Estimates, from a fitted model

For each compound: ML-estimated fundamental band gap [eV]; ML-estimated elastic modulus [gigapascals]
Tm1.96Dy0.04O3: 5.4, 181
CuFe2S2.85Se0.15: 0.50, 63
Ba0.59Ca0.41PtO3: 1.7, 143
P6_3mc AsRbSn: 0.60, 39.2
Cd0.91Mn0.09Te: 1.7, 36.4
Ni0.4Zn0.6O: 3.3, 187
I4/m Dy8O21Sr5Zn4: 4.7, 169
CuGa0.59In0.41S2: 1.9, 83
In3Li3S8Si: 3.4, 49.0
AsMg3Sb: 0.8, 58
AgZnIn0.9Ga0.1Se3: 1.6, 50
P2_1/c AsBrS: 2.4, 22.2
Mn3Sn0.2Si1.8Te6: 1.1, 38.0
Ba0.08Ca1.92Sb2O7: 4.5, 224
R-3m N2SnSr: 1.9, 215
Cmce RbLu7Te11: 1.1, 49.1